{"formula": "AlZr2(312)", "sg": "I4/mcm", "xc": "ML-r2SCAN", "work function [eV]": 3.79}